A fitted model's guesses (not first-principles results).

ML-HSE06 hybrid DFT run on BS2 (space group P21/c), As_S (remark: further charges may be stable) finished: ε(+1/0) − Ev = 0.49 eV
ML-DD-RSH-CAM run on CdAg2SiSe3S (space group Cm), Br_Se (remark: further charges may be stable) finished: ε(+1/0) − Ev = 1.85 eV
ML-HSE06 hybrid DFT run on BaGeTeO6 (space group P-6c2), Hf on Ge's site (remark: further charges may be stable) finished: ε(+1/0) − Ev = 0.67 eV
ML-HSE06 hybrid DFT run on GaIn3P4 (space group P-43m), interstitial In (remark: further charges may be stable) finished: ε(+1/0) − Ev = 1.58 eV
ML-r2SCAN with HSE06 band edges run on AlZn2O2N (space group Cmc21), Tm_Zn (remark: further charges may be stable; 4f levels left out) finished: ε(+1/0) − Ev = 3.27 eV
ML-r2SCAN+rVV10 with HSE06 band edges run on MgHg2Se3 (space group Imm2), Ni on Mg's site (remark: further charges may be stable) finished: ε(+1/0) − Ev = 0.25 eV
ML-r2SCAN with HSE06 band edges run on CdGeAsP (space group Cc), O_P (remark: further charges may be stable) finished: ε(+1/0) − Ev = 0.55 eV
ML-r2SCAN with HSE06 band edges run on Rh2HgSe4 (space group Fd-3m), N_Se (remark: further charges may be stable) finished: ε(+1/0) − Ev = 0.35 eV
ML-HSE06 hybrid DFT run on Ga3Te2W4Se10 (space group R3m), interstitial H (remark: further charges may be stable) finished: ε(+1/0) − Ev = 0.99 eV
ML-DD-RSH-CAM run on C21H17N (space group P-1), V_N (remark: further charges may be stable) finished: ε(+1/0) − Ev = 0.87 eV
ML-DD-RSH-CAM run on BaZn2As2O8 (space group P21/c), F_O (remark: further charges may be stable) finished: ε(+1/0) − Ev = 5.16 eV
ML-HSE06 hybrid DFT run on ScPdSb (space group F-43m), Te on Sb's site (remark: further charges may be stable) finished: ε(+1/0) − Ev = 0.37 eV
ML-HSE06 hybrid DFT run on Sr3As4 (space group Fdd2), Sn_As (remark: further charges may be stable) finished: ε(+1/0) − Ev = 0.20 eV
ML-HSE06 hybrid DFT run on VMg2Y3S8 (space group R-3m), v_S (remark: further charges may be stable) finished: ε(+1/0) − Ev = 1.88 eV
ML-r2SCAN with HSE06 band edges run on Cs3YP2O8 (space group P21), Ti_Y (remark: further charges may be stable) finished: ε(+1/0) − Ev = 3.78 eV
ML-HSE06 hybrid DFT run on As2O5 (space group P212121), Mo_As (remark: further charges may be stable) finished: ε(+1/0) − Ev = 2.59 eV
ML-HSE06 hybrid DFT run on ZnCdTe2 (space group Cm), Al_Zn (remark: further charges may be stable) finished: ε(+1/0) − Ev = 1.83 eV
ML-DD-RSH-CAM run on Pr2ScGaO6 (space group P21/c), Ce on Sc's site (remark: further charges may be stable; 4f levels left out) finished: ε(+1/0) − Ev = 3.80 eV
ML-HSE06 hybrid DFT run on Hg3SbAsS3 (space group P-1), Sb_As (remark: further charges may be stable) finished: ε(+1/0) − Ev = 0.27 eV
ML-HSE06 hybrid DFT run on CaTe3 (space group P-421m), I_Te (remark: further charges may be stable) finished: ε(+1/0) − Ev = 1.08 eV
ML-r2SCAN+rVV10 with HSE06 band edges run on Cd2HgMgS4 (space group I-42m), B_Cd (remark: further charges may be stable) finished: ε(+1/0) − Ev = 2.18 eV
ML-HSE06 hybrid DFT run on Sc2HgS4 (space group Fd-3m), Sc_i (remark: further charges may be stable) finished: ε(+1/0) − Ev = 1.20 eV
ML-HSE06 hybrid DFT run on La4N2S3 (space group C2/c), S_N (remark: further charges may be stable) finished: ε(+1/0) − Ev = 2.49 eV
ML-r2SCAN+rVV10 with HSE06 band edges run on AgCd2InS4 (space group I-42m), Dy on Cd's site (remark: further charges may be stable; 4f levels left out) finished: ε(+1/0) − Ev = 1.73 eV